Formula & Symmetry & Theory & Electron band mass [m_e] \\
\hline
BeGaAlO₄ & #148 & ML-r²SCAN & 0.5 \\
GdInO3 & P63cm & ML-r²SCAN & 0.4 \\
I₁₆H₃₄N₆O₄S₂ & #2 & ML-r2SCAN+rVV10 & 0.9 \\
Ba3Ga2WO9 & C2 & ML-r²SCAN & 2.7 \\
Ge11H14Cl3NO3 & P21 & ML-r2SCAN+rVV10 & 1.8 \\
Na8SiO6 & P63cm & ML-r²SCAN & 0.5 \\
K₇SrLu₂B₁₅O₃₀ & #155 & ML-r²SCAN & 0.6 \\
BaTaSbS₆ & #149 & ML-r2SCAN+rVV10 & 0.5 \\
C₃S₂ & #64 & ML-r²SCAN & 2.2 \\
NiSnF₆ & #163 & ML-r2SCAN+U & 0.6 \\
Zr₄Al₄O₁₃ & #1 & ML-r2SCAN+U & 5 \\
Cd₂MnBr₆ & #162 & ML-r2SCAN+U+rVV10 & 0.3 \\
C15H13BrN2O & P21 & ML-r2SCAN+rVV10 & 6 \\
SrAl₂Se₄ & #66 & ML-r2SCAN+rVV10 & 0.5 \\
GeNO2·K2O & P21/c & ML-r2SCAN+rVV10 & 9 \\
ordered Rb₁.₅K₀.₅TlCl₃ & #12 & ML-r2SCAN+rVV10 & 0.7 \\
Ge₈H₁₀Ag₂N₆O₄S & #15 & ML-r2SCAN+rVV10 & 0.7 \\
P₂H₅ClN₆PbS & #14 & ML-r2SCAN+rVV10 & 1.5 \\
RaMnIrO₆ & #149 & ML-r2SCAN+U & 5 \\
BiIn₂LuO₆ & #146 & ML-r2SCAN+U & 1.0 \\
GdAgSe2 & I41md & ML-HSE06 with spin-orbit coupling where it matters, over all directions & 0.27 \\
La₂₄ThTi₁₁O₆₀ & #6 & ML-r²SCAN & 7 \\
ordered Li₁.₅Rb₀.₅CuAs & #6 & ML-r2SCAN+rVV10 & 0.3 \\
K3NdP2S8 & P21/c & ML-r2SCAN+rVV10 & 1.3 \\
RbInAgBW₂O₁₀ & #4 & ML-HSE06 with spin-orbit coupling where it matters, over all directions & 3 \\
ordered Cs₀.₅Na₀.₅F & #129 & ML-r2SCAN+rVV10 & 0.5 \\
ordered CsCd₀.₅Zn₀.₅F₃ & #225 & ML-r²SCAN & 0.4 \\
GdRbMoS₄ & #11 & ML-r2SCAN+rVV10 & 2.0 \\
Zr₂Rh₂InSb & #122 & ML-r²SCAN & 1.0 \\
Ti2Rh2BiAl & Pm & ML-r²SCAN & 0.9 \\
PbTl₂SnS₄ & #5 & ML-r²SCAN & 0.4 \\
Ba₅As₂OSe & #36 & ML-r2SCAN+rVV10 & 0.4 \\